# Learned estimates of DFT results for real and hypothetical materials

Compound	Space group	Case	Method	Remark	Result
CuAl contact on InP(100)	-	-	ML-r²SCAN with HSE06 band edges	this method failed a lab check	E$_{c}$ − E$_{F}$ at the interface 0.26 eV
tetragonal Ce$_{2}$Cu$_{2}$O$_{2}$SeTe	P4mm, tetragonal	(001)-oriented surface	ML-DFT (r2SCAN)	-	E$_{vac}$ − E$_{VBM}$ 3.96 eV
monoclinic I$_{6}$NaTl$_{5}$	C2/m, monoclinic	-	ML-r²SCAN+rVV10	-	enthalpy of formation -0.82 eV/atom
monoclinic tantalum(V) oxide (Ta$_{2}$O$_{5}$)	P2/c, monoclinic	-	ML-r²SCAN+rVV10	-	average lattice thermal conductivity κ$_{L}$ at room temperature without isotope scattering (Boltzmann transport equation, r2SCAN) 9.6 W/mK
Sr3MoO6	P21/c	-	ML-r²SCAN+U	-	ε$_{s}$ 25.5
Ti10Zn6Ga5N12	R3m	-	ML-DFT (r2SCAN)	-	K$_{0}$ 170 GPa
AlAs0.875Sb0.125/AlSb on InP(110)	-	-	ML-HSE06 + SOC	this method failed a lab check	CBM of AlSb relative to AlAs$_{0.875}$Sb$_{0.125}$ -0.02 eV
amorphous As$_{18}$Sb$_{10}$Si$_{9}$Te$_{63}$	-	-	ML-hybrid DFT (HSE06)	a learned potential made the glass	predicted band gap E$_{g}$ excluding band-tail states 1.38 eV